Ag2 Ga2 S3 Se1 (C2) was studied in ML-HSE06, where its refractive index (RI) equals 2.5. Within ML-HSE06, Bi1 Mg2 O6 Sc1 (R3) is found to have a refractive index (RI) of 2.0. Ag1 F6 Ga1 Zn1 (Cm) was studied in ML-HSE06, where its refractive index (RI) equals 1.49. Ac1 Cs1 Se3 Sn1 (P2$_{1}$/m) was studied in ML-HSE06, where its refractive index (RI) equals 2.3. As2 Cr2 Ni2 O9 (P$\bar{1}$) was studied in ML-HSE06, where its refractive index (RI) equals 2.0. Pb5Hf3Ti2O15 (Cm) was studied in ML-HSE06, where its refractive index (RI) equals 2.3. Al1 F6 Na1 Rb2 (R$\bar{3}$m) was studied in ML-r²SCAN, where its refractive index (RI) equals 1.41. Ba1 O12 S4 Sc2 (P$\bar{1}$) was studied in ML-r²SCAN, where its refractive index (RI) equals 1.8. As1 Be1 F1 O4 Sr1 (Cc) was studied in ML-r²SCAN, where its refractive index (RI) equals 1.7. Within ML-HSE06, Mg1 O8 P2 Sn1 (C2/c) is found to have a refractive index (RI) of 1.66. InAl7N8 (Cm) was studied in ML-HSE06, where its refractive index (RI) equals 2.1. Ag1 Co1 O4 Si1 (I$\bar{4}$) was studied in ML-HSE06, where its refractive index (RI) equals 1.9. Within ML-r2SCAN+U and HSE06, C4 Ca2 O9 Te3 V2 (R$\bar{3}$) is found to have a refractive index (RI) of 2.0. Ag1 Na1 O6 Si2 (C2/c) was studied in ML-r2SCAN+U and HSE06, where its refractive index (RI) equals 1.9. Ni1 O6 Sr2 W1 (Fm$\bar{3}$m) was studied in ML-HSE06, where its refractive index (RI) equals 2.1. In1 O3 Sm1 (C2/c) was studied in ML-r²SCAN, where its refractive index (RI) equals 2.0.